# A fitted model's guesses for real and hypothetical materials (not calculations)

PbSnS₂ (space group #160), at 300 K
functional: ML-r2SCAN+rVV10
lattice thermal conductivity κl in the c direction: 0.93 W/(m K)

Y16NiAg2Pd (space group R3)
functional: ML-r²SCAN
maximum plasma frequency: 1.30 eV